These calculated values have been blurred a little, so none is exact

wurtzite BeO, Ag_i, q = 0, unpaired electrons: 1 by approximate HSE06 => migration enthalpy (within the (0 0 1) plane) 1.32 eV
Si2N2O (Cmc21), complex of C at a N site and a C_N substitution by approximate HSE06 => binding energy of the pair in charge state 0 -0.55 eV
crystalline InGaZnO4, with Ga and Zn ordered in rows, fluorine substituting for oxygen paired with a hafnium atom occupying an indium site by approximate HSE06 => binding energy of the pair in charge state +2 -0.21 eV
rhombohedral LaAlO3, Hf on Al's site next to a vacancy of Al by approximate HSE06 (remark: the host may rearrange around Hf_Al–v_Al(+2); the host may rearrange around v_Al(+1)) => binding energy for Hf_Al(+1) + v_Al(+1) → Hf_Al–v_Al(+2) 0.04 eV
w-AlN, C on the N site paired with Si on the Al site by approximate HSE06 => binding energy of the complex formed via C_N(0) + Si_Al(+1) → C_N–Si_Al(+1) 0.75 eV
bixbyite Y2O3, calcium replacing an yttrium atom next to a vacant yttrium site by approximate HSE06 (remark: the host may rearrange around Ca_Y–v_Y(-1)) => binding energy of the -1 complex 0.64 eV
α-quartz SiO2, one Li atom in an interstitial position adjacent to the Zr-on-Si substitution by approximate HSE06 => stabilization energy of the pair in Zr_Si(0) + Li_i(+1) → Zr_Si–Li_i(+1) 0.09 eV
ZrSiO4 (I41/amd), N at a site normally held by O directly beside F on the O sublattice by approximate HSE06 (remark: F_O–N_O(+5) may not be converged; the host may rearrange around F_O–N_O(+5)) => +5/+2 level, VBM-referenced 0.78 eV
rutile GeO2, complex of a N atom occupying an O site and Si at a Ge site by approximate HSE06 (remark: N_O–Si_Ge(+5) may not be converged; N_O–Si_Ge(+4) has rearranged away from the named sites) => +5/+4 level below the conduction band minimum 3.8 eV
4H-SiC (P63mc), P-on-Si substitution paired with Cl at a site normally held by C at nearest-neighbour distance by approximate HSE06 (remark: Cl_C–P_Si(+4) may not be converged) => depth of the +4/+3 level below the CBM 3.18 eV
α-Al2O3, F_O-Zn_Al complex by approximate HSE06 => position of the 0/-2 level above the VBM 7.91 eV
rutile SnO2 (P42/mnm), Nb on Sn's site next to a vacancy of O by approximate HSE06 => binding energy for E_F pinned at the conduction band's bottom -0.52 eV
β-Si3N4 (P63/m), Ge substituting for Si next to O replacing a N atom by approximate HSE06 => binding energy (positive if they attract) (Ge_Si(0) + O_N(+1) → Ge_Si–O_N(+1)) -0.35 eV
zinc-blende GaAs, In-on-Ga substitution and a vacant Ga site on neighbouring sites by approximate HSE06 (remark: In_Ga–v_Ga can rearrange into a lower defect) => -2/-3 charge-state transition energy above the VBM 0.95 eV
wurtzite ZnO, nitrogen substituting for oxygen next to sulfur replacing an oxygen atom by approximate HSE06 (remark: N_O–S_O(+4) may not be converged; N_O–S_O can rearrange into a lower defect) => ε(+4/+3) − E_V 0.06 eV
GaN (P63mc), migration of interstitial Pd, wurtzite, charge +2, unpaired electrons: 2 by approximate r2SCAN (remark: If the spin changes on the way, to 0 unpaired electrons, the barrier in r2SCAN could be as low as 0.41 eV; If the spin changes on the way, to 0 unpaired electrons, the barrier in HSE06 could be as low as 0.44 eV) => migration barrier (within the (0 0 1) plane) 0.56 eV
zinc-blende AlAs, vacancy on the Al sublattice as a nearest neighbour of C at a site normally held by As by approximate HSE06 (remark: C_As–v_Al(0) can rearrange into a lower defect; C_As–v_Al can rearrange into a lower defect; v_Al can rearrange into a lower defect) => binding energy, neutral complex from neutral partners 0.06 eV
HfZrO4 (Pc), Al_Hf substitution paired with substitutional Mg on the Hf sublattice, an ordered alloy by approximate HSE06 (remark: the host may rearrange around Al_Hf–Mg_Hf(+1); a lower state of Al_Hf–Mg_Hf(+1) may be missing; the host may rearrange around Mg_Hf(+1); a lower state of Mg_Hf(+1) may be missing) => energy gain upon Al_Hf(0) + Mg_Hf(+1) → Al_Hf–Mg_Hf(+1) 1.83 eV
monoclinic HfO2 (P21/c), Si on Hf's site next to Y on Hf's site by approximate HSE06 (remark: the host may rearrange around Si_Hf–Y_Hf(+1)) => E(+2/+1) − E_VBM 0.29 eV
monoclinic ZrO2, empty O lattice site next to the Ti_Zr substitutional defect by approximate HSE06 => binding energy in the neutral charge state 0.93 eV
silicon, Al-on-Si substitution adjacent to one C atom in place of a host Si atom by approximate HSE06 => neutral complex dissociation energy 0.32 eV
CaF2, +1 state of interstitial Cu, fluorite-type by approximate HSE06 => energy barrier for diffusion (excluding formation) (in all three dimensions) 1.8 eV
anatase TiO2, nearest-neighbour pair of one Mg atom in place of a host Ti atom and a single H interstitial by approximate HSE06 => neutral complex dissociation energy 2.73 eV
germanium, one F atom in an interstitial position directly beside Al at a site normally held by Ge by approximate HSE06 => binding energy (positive if they attract) (between neutral defects) 1.26 eV